Surrogate-model predictions

I41md NbAs(101) on Pnnm RuAs2(010) by ML-estimated r²SCAN+rVV10 (remark: this method failed a lab check: work of separation) -> work of separation 2 J/m²
Ag(100)/AlB2-type YSi2(11-20) stack by ML-estimated r²SCAN+rVV10 -> work of separation 1.6 J/m²